Estimates, from a fitted model

Table. ML-estimated highest optical phonon frequency [wavenumbers].
PrCdO₃ (Pnma) 593
Zn₀.₉₃₂₉Mg₀.₀₄₉₁Cr₂.₀₀₆Al₀.₀₀₄O₄ 686
CsFeRh₃I₁₂ 226
Cs2NaGd0.97Cr0.03Cl6 (Fm-3m) 272
Dy₀.₄₈VBi₀.₅₂O₄ (I4₁/amd) 902
ZnGa2Te2S2 348
BrO3 (P-1) 962
TlTa₀.₄V₀.₆O₃ 930
Hf₈H₁₆Ga₂F₈Co (C2/m) 1598
HgSe₄N₃Cl₃ 1131
Cs2Sb2Cl6 286
Cs₃MgAg₃C₁₂ 1944
K₂MnW₂O₈ 949
DyGe₂Ru₂ 295
Lu₀.₉₉₅Y₀.₀₀₅VO₄ 899
Ba₄LuO(BO₃)₃ 1315
CrK(PS₃)₂ 619
Ba₂Tb₆GeSO₁₅ 900
Cs₃As₂Br₉ 236
PbCH 2333
GdGa3(CoO3)4 710
ZnGa₂Fe₂O₇ 723
CsSi2Au 514
MnPS₁.₁Se₁.₉ 564
Rb₄IrPbBr₆Cl₆ 312
In₁.₈₅Se₀.₁₅O₃.₀₅₇ 731
Pd₀.₈₆O₀.₁₄ 341
TmH₅Se₂S₈ 1915
ScC₁₂ (P6/mmm) 1657
Ni₀.₉₃Fe₀.₀₇O 485
ScSr₂O₆ (C2/c) 851
O2IrN2 1483